Estimates for ideal, clean interfaces

the tetragonal Tb$_2$O$_2$Te(103)/rhombohedral Bi$_2$Te$_2$Se(0001) interface was studied in ML-estimated r2SCAN+rVV10, where its work of separation equals 0.38 J/m².
the tetragonal ZrO$_2$(001)/cubic CuCl(110) interface was studied in ML-estimated r2SCAN+rVV10, where its work of separation equals 0.9 J/m².